Predictions of a model fitted to DFT for known or invented materials (not first-principles results)

Q: What does ML-r²SCAN give for YHfBeGa4N7 (space group #2)?
A: The electronic contribution to the dielectric constant is 6.01.

Task: estimate the ML-r2SCAN+rVV10 result for NaTi(CO3)(PO4) (space group #4).
Answer: electron effective mass m* 8.0 mₑ